* orthorhombic Ag2SnTe2S (space group #36), Li in an interstitial position: an ML model of the study of a defect (r2SCAN+rVV10, against HSE06's band edges) (remark: further charges may be stable) defect formation enthalpy at mid-gap EF under the growth conditions most favourable to the defect 0.7 eV
* monoclinic lanthanum calcium oxyborate (space group #8), substitutional N impurity at the O site, at the allowed chemical potentials that minimize its formation energy: ML-r2SCAN with HSE06 band edges (remark: further charges may be stable) formation energy (EF = Eg/2) 1.7 eV
* tetragonal Rb2Cu2HfTe4 (space group #132), H in an interstitial position: an ML model of the study of a defect (r2SCAN, against HSE06's band edges, with one trapped carrier's self-interaction removed) (remark: further charges may be stable) defect formation enthalpy at mid-gap EF under the growth conditions most favourable to the defect 1.8 eV
* zincospiroffite (Zn2Te3O8), substitutional Sb impurity at the Te site, at the allowed chemical potentials that minimize its formation energy: ML-r2SCAN with HSE06 band edges (remark: further charges may be stable) formation energy (EF = Eg/2) 0.7 eV
* orthorhombic BaSr2O3 (space group #71), substitutional Sc impurity at the Sr site, at the allowed chemical potentials that minimize its formation energy: ML-r2SCAN with HSE06 band edges (remark: further charges may be stable) formation energy (EF = Eg/2) -0.5 eV
* monoclinic iron(III) tantalate (space group #13), substitutional Cl impurity at the O site, at the allowed chemical potentials that minimize its formation energy: ML-r2SCAN with HSE06 band edges (remark: further charges may be stable) formation energy (EF = Eg/2) 1.5 eV
* MoFe2N12 (space group Pbcn), Mo vacancy, in the growth that favours it most: ML-r2SCAN with HSE06 band edges (remark: further charges may be stable) formation energy (EF = Eg/2) 3.7 eV
* orthorhombic ZnSiAsSb (space group #24), substitutional C impurity at the As site, at the allowed chemical potentials that minimize its formation energy: ML-r2SCAN with HSE06 band edges (remark: further charges may be stable) formation energy (EF = Eg/2) 2.0 eV
* monoclinic InGa2Sb3 (space group #9), substitutional Si impurity at the Ga site, at the allowed chemical potentials that minimize its formation energy: ML-r2SCAN+rVV10 with HSE06 band edges (remark: further charges may be stable) formation energy (EF = Eg/2) 0.7 eV
* orthorhombic AgAlSeS (space group #24), Se-on-S antisite, at the allowed chemical potentials that minimize its formation energy: ML-r2SCAN with HSE06 band edges (remark: further charges may be stable) formation energy (EF = Eg/2) 0.0 eV
* cubic ordered CdS0.25Se0.75 (space group #215), interstitial Se, at the allowed chemical potentials that minimize its formation energy: ML-r2SCAN+rVV10 with HSE06 band edges (remark: further charges may be stable) formation energy (EF = Eg/2) 1.5 eV
* Ra4OS3 (space group Pmn21), interstitial O, in the growth that favours it most: ML-r2SCAN with HSE06 band edges (remark: further charges may be stable) formation energy (EF = Eg/2) 0.9 eV
* cubic Be3Sc2Th3O12 (space group #230), vacant Th site, at the allowed chemical potentials that minimize its formation energy: ML-r2SCAN with HSE06 band edges (remark: further charges may be stable) formation energy (EF = Eg/2) 3.0 eV
* orthorhombic ordered Si0.5Ge0.5O2 (space group #65), substitutional Pt impurity at the Si site: an ML model of the study of a defect (r2SCAN, against HSE06's band edges) (remark: further charges may be stable) defect formation enthalpy at mid-gap EF under the growth conditions most favourable to the defect 1.4 eV
* orthorhombic SiAs4S8 (space group #59), substitutional Sn impurity at the As site, at the allowed chemical potentials that minimize its formation energy: ML-r2SCAN+rVV10 with HSE06 band edges (remark: further charges may be stable) formation energy (EF = Eg/2) 0.6 eV
* MgZn7O8 (space group Cm), interstitial H: an ML model of the study of a defect (r2SCAN, against HSE06's band edges, with one trapped carrier's self-interaction removed) (remark: further charges may be stable) defect formation enthalpy at mid-gap EF under the growth conditions most favourable to the defect 0.6 eV
* CaCN2 (space group R-3m), P on N's site, in the growth that favours it most: ML-r2SCAN with HSE06 band edges (remark: further charges may be stable) formation energy (EF = Eg/2) 2.6 eV
* orthorhombic ordered AlSb0.75P0.25 (space group #25), vacant P site, at the allowed chemical potentials that minimize its formation energy: ML-r2SCAN+rVV10 with HSE06 band edges (remark: further charges may be stable) formation energy (EF = Eg/2) 2.6 eV
* AgCuS (space group Pnma), interstitial H, in the growth that favours it most: ML-r2SCAN with HSE06 band edges (remark: further charges may be stable) formation energy (EF = Eg/2) 1.6 eV
* cubic zinc aluminate (space group #227), vacant Zn site, at the allowed chemical potentials that minimize its formation energy: ML-r2SCAN with HSE06 band edges (remark: further charges may be stable) formation energy (EF = Eg/2) 2.3 eV
* rhombohedral Li2TaNbO6 (space group #146), substitutional Ti impurity at the Nb site: an ML model of the study of a defect (r2SCAN, against HSE06's band edges, with one trapped carrier's self-interaction removed) (remark: further charges may be stable) defect formation enthalpy at mid-gap EF under the growth conditions most favourable to the defect -0.1 eV
* GaRh3O6 (space group Pc), Pt on Rh's site, in the growth that favours it most: ML-r2SCAN with HSE06 band edges (remark: further charges may be stable) formation energy (EF = Eg/2) 0.7 eV
* rhombohedral ordered GeTe0.875S0.125 (space group #160), interstitial S, at the allowed chemical potentials that minimize its formation energy: ML-r2SCAN+rVV10 with HSE06 band edges (remark: further charges may be stable) formation energy (EF = Eg/2) 1.5 eV
* rhombohedral Ba2Zr7O16 (space group #148), substitutional vanadium impurity at the Zr site, at the allowed chemical potentials that minimize its formation energy: ML-r2SCAN with HSE06 band edges (remark: further charges may be stable) formation energy (EF = Eg/2) 1.1 eV
* monoclinic Ag2CdSnSe2S2 (space group #5), F in an interstitial position: an ML model of the study of a defect (r2SCAN+rVV10, against HSE06's band edges) (remark: further charges may be stable) defect formation enthalpy at mid-gap EF under the growth conditions most favourable to the defect 0.9 eV
* triclinic cadmium thioaluminate (space group #2), substitutional Eu impurity at the Cd site, at the allowed chemical potentials that minimize its formation energy: ML-r2SCAN+rVV10 with HSE06 band edges (remark: further charges may be stable) formation energy (EF = Eg/2) 0.9 eV
* orthorhombic NaCa4(BO3)3 (space group #40), H in an interstitial position, at the allowed chemical potentials that minimize its formation energy: ML-r2SCAN with HSE06 band edges (remark: further charges may be stable) formation energy (EF = Eg/2) 1.5 eV
* rhombohedral cadmium titanate (space group #161), Ti-on-Cd antisite, at the allowed chemical potentials that minimize its formation energy: ML-r2SCAN with HSE06 band edges (remark: further charges may be stable) formation energy (EF = Eg/2) -1.7 eV
* monoclinic TiFe15P64 (space group #5), substitutional Si impurity at the P site, at the allowed chemical potentials that minimize its formation energy: ML-r2SCAN with HSE06 band edges (remark: further charges may be stable) formation energy (EF = Eg/2) 0.6 eV
* Cd4Te3S (space group Pmm2), S vacancy, in the growth that favours it most: ML-r2SCAN+rVV10 with HSE06 band edges (remark: further charges may be stable) formation energy (EF = Eg/2) 1.3 eV
* SrSiO3 (space group C2/c), interstitial Li: an ML model of the study of a defect (r2SCAN, against HSE06's band edges) (remark: further charges may be stable) defect formation enthalpy at mid-gap EF under the growth conditions most favourable to the defect -0.6 eV
* monoclinic lutetium tantalate (space group #13), substitutional F impurity at the O site, at the allowed chemical potentials that minimize its formation energy: ML-r2SCAN with HSE06 band edges (remark: further charges may be stable) formation energy (EF = Eg/2) -0.7 eV